Values estimated by a neural network for known or invented materials (not first-principles results):

## Zr6Rh7Pd16 (#225)
ML-r2SCAN results
C_abs/V of a small sphere in water (700–1350 nm): 4.06 μm²/μm³

## BaP7 (#14)
ML-r2SCAN results
∂E_g/∂p: -38 meV/GPa

## amorphous silicon potassium oxide (Si0.94K0.06O1.91)
ML-r2SCAN+rVV10 results
remark: a learned potential made the glass
average cation coordination: 4.20

## Zn2As2S6 (#12), temp. 300 K
ML-r2SCAN+rVV10 results
median lifetime of the phonons responsible for heat conduction: 8.6 ps